Machine-learning estimates, not calculations

estimated HSE06 gives the N_O-P_O complex in β-Ga2O3 a complex binding energy, N_O(+1) + P_O(+3) → N_O–P_O(+4) of 2.45 eV. ML-predicted HSE06 gives the La_Hf-Te_O complex in polar orthorhombic HfO2 a complex binding energy, La_Hf(-1) + Te_O(0) → La_Hf–Te_O(-1) of 0.42 eV. ML-estimated HSE06 predicts that a beryllium interstitial paired with a nickel interstitial in diamond cubic Si (Fd-3m) has a charge-conserving binding energy for Be_i(+2) + Ni_i(0) → Be_i–Ni_i(+2) of 0.14 eV. estimated HSE06 predicts that Fe on In's site next to Ga on O's site in bixbyite In2O3 has a binding energy evaluated at the host's own trapped hole's level of 0.6 eV. ML-estimated HSE06 gives a complex of Si in place of one C atom and Zn at a C site in 4H-SiC (P63mc) a neutral binding energy of 0.85 eV. estimated HSE06 predicts that a complex of the Re-on-Zr substitution and the Ga_Zr substitutional defect at nearest-neighbour separation in monoclinic ZrO2 has a complex binding energy, Ga_Zr(-1) + Re_Zr(-1) → Ga_Zr–Re_Zr(-2) of 0.03 eV. ML-HSE06 gives the first-neighbour pair formed by substitutional Fe on the In site and the O vacancy in InGaZnO4 (P2/m) (an ordered alloy) a E_B (neutral) of 0.67 eV. ML-estimated HSE06 predicts that a C atom occupying an Al site paired with a P atom occupying an Al site in sapphire (Al2O3) has a binding energy (positive if they attract) (between neutral defects) of 2.81 eV.